Approximate values from a learned model for possibly hypothetical materials.

formula & space group & theory & electrical resistivity at 300 K [micro-ohm cm] \\
\hline
BSiGe$_{2}$ & No. 7 & ML-DFT (r2SCAN) & 22.7 \\
SrZn$_{2}$Sn$_{2}$ & No. 129 & ML-DFT (r2SCAN) & 19.9 \\
Zr$_{4}$Ti$_{2}$Al$_{2}$GaO$_{3}$ & No. 99 & ML-DFT (r2SCAN) & 44.3 \\
YNiGa$_{2}$ & No. 65 & ML-DFT (r2SCAN) & 23.5 \\
BaCo$_{2}$Si$_{2}$ & No. 63 & ML-DFT (r2SCAN) & 24.5 \\
NaLiGe & No. 163 & ML-DFT (r2SCAN) & 49 \\
Ti$_{2}$Sb$_{2}$S & No. 147 & ML-DFT (r2SCAN) & 70 \\
Y$_{2}$Al$_{3}$Zn$_{2}$ & No. 12 & ML-DFT (r2SCAN) & 21.7 \\
Co$_{5}$Ir & No. 65 & ML-DFT (PBEsol) & 9.1 \\
MgSi$_{2}$ & No. 180 & ML-DFT (r2SCAN) & 24.9 \\
Nb$_{6}$Ni$_{16}$Ge$_{7}$ & No. 225 & ML-DFT (r2SCAN) & 99 \\
LaSiAg & No. 189 & ML-DFT (r2SCAN) & 99 \\